Calculated results with some random noise added

wurtzite zinc oxide (P6$_{3}$mc), Ga$_{\mathrm{Zn}}$–Sn$_{\mathrm{Zn}}$ complex by approximate HSE06 → binding energy (positive if they attract) (Fermi level at the conduction band's bottom) 0.16 eV
fluorite calcium fluoride, Na$_{\mathrm{Ca}}$–F$_{\mathrm{i}}$ complex by approximate HSE06 → binding energy (positive if they attract) (Fermi level at mid-gap) -0.11 eV
beta-Ga2O3 (C2/m), interstitial H next to interstitial O by approximate HSE06 (remark: the host may rearrange around H_i–O_i(0)) → binding energy (positive if they attract) (between neutral defects) 1.12 eV
2H-molybdenum disulphide, C$_{\mathrm{S}}$–Ti$_{\mathrm{Mo}}$ complex by approximate HSE06 → binding energy (positive if they attract) (between neutral defects) 0.28 eV
monoclinic hafnia, Sn$_{\mathrm{Hf}}$–N$_{\mathrm{i}}$ complex by approximate HSE06 → transition level above valence band (-1/-3) 4.08 eV
wurtzite AlN (P63mc), Sc on Al's site next to a vacancy of N by approximate HSE06 → transition level above valence band (+3/+2) 0.34 eV
zinc-blende boron nitride, C$_{\mathrm{B}}$–C$_{\mathrm{B}}$ complex by approximate HSE06 → transition level above valence band (+2/+1) 3.6 eV
α-aluminum oxide, Zn$_{\mathrm{Al}}$–V$_{\mathrm{Al}}$ complex by approximate HSE06 (remark: Zn_Al–v_Al(0) can rearrange into a lower defect; Zn_Al–v_Al can rearrange into a lower defect; the host may rearrange around v_Al(+1); v_Al can rearrange into a lower defect) → binding energy (positive if they attract) (Zn_Al(-1) + v_Al(+1) → Zn_Al–v_Al(0)) 0.99 eV
diamond (carbon), B$_{\mathrm{C}}$–S$_{\mathrm{C}}$ complex by approximate HSE06 → transition level below conduction band (0/-1) 0.3 eV
c-silicon, Te$_{\mathrm{Si}}$–O$_{\mathrm{i}}$ complex by approximate HSE06 → binding energy (positive if they attract) (Te_Si(+1) + O_i(0) → Te_Si–O_i(+1)) -0.04 eV
zinc-blende gallium phosphide, Mg$_{\mathrm{Ga}}$–H$_{\mathrm{i}}$ complex by approximate HSE06 → binding energy (positive if they attract) (between neutral defects) 2.41 eV
4H-silicon carbide, Ga at the Si position complexed with vanadium at the Si position by approximate HSE06 → binding energy (positive if they attract) (Ga_Si(-1) + vanadium_Si(+1) → Ga_Si–vanadium_Si(0)) 1.03 eV